This document contains no calculations or measurements, only machine-learned estimates of what each named method would give. Some random noise has been added.

Property: defect-pair binding energy (all species neutral, positive for attraction); system: a defect pair in CdTe (F-43m) with the Ni interstitial next to S occupying one Te site; estimated HSE06 value: 0.3 eV.
Estimated HSE06 puts the binding energy for an adsorbed Cr atom in the first coordination shell of the Se_S substitutional defect in monolayer MoS2 (remark: all defects neutral) at 0.27 eV.
Estimated HSE06 predicts the pair binding energy (neutral charge states, negative if unbound) for an extra N atom between lattice sites adjacent to the Bi_Ga substitutional defect in zinc-blende GaP to be 1.9 eV.
The estimated HSE06 value of the association energy (energy released on pairing, with all species neutral) for a complex of a single Cl atom replacing Te and a single Ta atom replacing Cd at nearest-neighbour separation in zinc-blende CdTe is about 0.14 eV.
For Hf at an interstitial site directly beside Ru at an interstitial site in 3C-SiC (remark: all defects neutral), we find the estimated HSE06 binding energy to be 2.57 eV.
Note on the first-neighbour pair formed by a vacancy left by a missing Si atom and substitutional Y on the Si site in Si3N4: binding energy (cost of moving the two defects far apart, all species neutral) with estimated HSE06 is 3.5 eV.
As for Br at a site normally held by Se next to the H-on-Se substitution in monolayer MoSe2, the neutral complex binding energy with estimated HSE06 comes out at about 1.6 eV.
Within estimated HSE06, the pair stabilization energy (energy saved by combining two neutral defects into a neutral complex) for the nearest-neighbour pair of Sb substituting for N and interstitial Ti in GaN comes to 0.9 eV.
Question: For Sb substituting for In and the vanadium-on-In substitution side by side in InP (F-43m), what is the pair binding strength (energy by which the neutral pair lies below its separate neutral constituents) in estimated HSE06? Answer: 1.45 eV.
Next is the nearest-neighbour configuration of an extra W atom between lattice sites and substitutional Cl on the Te site in CdTe (F-43m), where estimated HSE06 puts the binding energy (separated minus paired, all defects neutral) at 1.14 eV.
With estimated HSE06, the defect binding energy (pair and separate parts all uncharged, positive means bound) for a single H interstitial adjacent to Cl substituting for P in GaP (F-43m) is about 1.3 eV.
Note on BAs containing substitutional Bi on the As site and a single Sb atom replacing As as nearest neighbours: binding energy (energy released when two neutral defects form a neutral pair) with estimated HSE06 is 0.00 eV.
At the estimated HSE06 level, the defect-defect binding energy for the V_La defect and Si on the La sublattice on neighbouring sites in La2O3 (remark: all defects neutral) is about 4.0 eV.
System: Cu on the Ga sublattice and a single N atom replacing As on neighbouring sites in GaAs; functional: estimated HSE06; pair binding energy (energy of the isolated neutral defects minus that of the neutral pair): 0.1 eV.
